Surrogate-model predictions for real and hypothetical materials

When a (101)-oriented GaAlSb₂ surface [I4̄2d, tetragonal] (from the bulk band edges) is calculated with ML-HSE06, the ionisation energy is 4.75 eV.

We ran ML-HSE06 on the (010) surface of CaB2O4 [C2/c] (from the bulk band edges) and found that its ionisation energy is 7.75 eV.

When a (112̄0)-oriented Cs₁₈BaHg₃Se₁₄ surface [P6₃mc, hexagonal] (from the bulk band edges) is calculated with ML-HSE06, the ionisation energy is 3.35 eV.

We ran ML-r2SCAN on a (311)-oriented CdS surface [Fm3̄m, cubic] (from the bulk band edges) and found that its ionisation energy is 5.94 eV.

When a (010)-oriented Zn₂CaO₃ surface [Cc, monoclinic] (from the bulk band edges) is calculated with ML-r2SCAN, the ionisation energy is 5.04 eV.

We ran ML-r²SCAN+rVV10 on a (110)-oriented C₂H₄N₄S surface [P2₁/c, monoclinic] (from the bulk band edges) and found that its ionisation energy is 6.08 eV.

We ran ML-r2SCAN on a (100)-oriented C₂₀H₁₉NO₄S surface [P1, triclinic] (from the bulk band edges) and found that its ionisation energy is 5.46 eV.

We ran ML-r2SCAN on the (001) surface of Fe2Co2Se3O3 [Cccm] (from the bulk band edges) and found that its ionisation energy is 5.74 eV.

When a (021)-oriented CuAu₂TaTe₄ surface [Pma2, orthorhombic] (from the bulk band edges) is calculated with ML-HSE06, the ionisation energy is 5.01 eV.

When a (110)-oriented Ir₂RaF₈ surface [P1̄, triclinic] (from the bulk band edges) is calculated with ML-r²SCAN+rVV10, the ionisation energy is 5.60 eV.

We ran ML-HSE06 on a (121̄)-oriented C₆H₂₂BiCl₆N₃O surface [P1̄, triclinic] (from the bulk band edges) and found that its ionisation energy is 7.26 eV.

We ran ML-HSE06 on a (101̄)-oriented BiCuCaS₃ surface [P2₁/m, monoclinic] (from the bulk band edges) and found that its ionisation energy is 4.24 eV.

We ran ML-HSE06 on a (010)-oriented InTaS₄ surface [P2/c, monoclinic] (from the bulk band edges) and found that its ionisation energy is 6.68 eV.

We ran ML-HSE06 on a (100)-oriented K₂PdI₄ surface [P4/mmm, tetragonal] (from the bulk band edges) and found that its ionisation energy is 5.34 eV.

We ran ML-HSE06 on a (211)-oriented Hf₃(BO₃)₄ surface [I4̄3d, cubic] (from the bulk band edges) and found that its ionisation energy is 8.90 eV.

When a (112̄0)-oriented Ca₃BaMnO₆ surface [R3̄c, rhombohedral] (from the bulk band edges) is calculated with ML-HSE06, the ionisation energy is 4.58 eV.